Estimated by a model fitted to DFT

Q: What does ML-HSE06 give for the 1NN complex of the Re-on-Hf substitution with substitutional C on the O site in monoclinic HfO2 (remark: shallow levels aren't counted)?
A: The ε(+5/+3) measured down from the conduction band edge is 3.57 eV.